Surrogate-model predictions

tetragonal Cr₅B₃(001) on top of tetragonal WO₃(001) | surrogate r2SCAN+rVV10 (remark: this method failed a lab check: work of separation) | work of interfacial separation: 3.27 J/m²
tetragonal TiSb₂(112) on top of hexagonal NbAu₂(10-10) | surrogate r2SCAN+rVV10 | work of interfacial separation: 3.42 J/m²
tetragonal Pd₄S(001) on top of orthorhombic Pd₇Se₄(100) | surrogate r2SCAN+rVV10 | work of interfacial separation: 2.86 J/m²
Rh(111)/Ti-terminated 211 MAX-type Ti₂AlN(0001) | surrogate r2SCAN+rVV10 (remark: this method has passed no lab check, and failed one on pairs that react) | work of separation (WoS): 6.34 J/m²
rock-salt NbN(100) on top of CsCl-type YAg(100) | surrogate r2SCAN+rVV10 | work of interfacial separation: 2.87 J/m²
TiAl(101)/TiAl-terminated antiperovskite-type Ti₃AlC(001) | surrogate r2SCAN+rVV10 (remark: this method has passed no lab check, and failed one on pairs that react) | work of separation (WoS): 3.11 J/m²
tetragonal TaRu(110) on top of tetragonal VNi₃(112) | surrogate r2SCAN+rVV10 | work of interfacial separation: 5.27 J/m²
tetragonal WB(001) on top of body-centered cubic Na(110) | surrogate r2SCAN+rVV10 | work of interfacial separation: 1.63 J/m²
Pm-3n V3Sn(111) on Fm-3m K2PdCl6(111) | surrogate r2SCAN+rVV10 (remark: this method failed a lab check: work of separation) | work of interfacial separation: 2.25 J/m²
3C-Ag(100) on top of skutterudite IrAs₃(100) | surrogate r2SCAN+rVV10 (remark: this method failed a lab check: work of separation) | work of interfacial separation: 1.44 J/m²
F-43m YPtSb(110) on P2/c LuTaO4(010) | surrogate r2SCAN+rVV10 | work of interfacial separation: 0.72 J/m²
orthorhombic SiSe₂(010) on top of B3 AlSb(110) | surrogate r2SCAN+rVV10 | work of interfacial separation: 0.21 J/m²